Estimates for ideal, clean interfaces

cubic Cr (110)/tetragonal CoGa3 (100) stack | ML-r2SCAN+rVV10 | interfacial work of separation 3.14 J m-2
hexagonal NbN (10-10)/tetragonal Mo2N (001) stack | ML-r2SCAN+rVV10 | interfacial work of separation 4.53 J m-2
orthorhombic YSi (001)/orthorhombic TcP3 (100) stack | ML-r2SCAN+rVV10 (remark: this method failed a lab check: work of separation) | interfacial work of separation 2.04 J m-2
P212121 BaSiO3(001) on I4/mmm Rb2CaH4(001) | ML-r2SCAN+rVV10 | interfacial work of separation 0.47 J m-2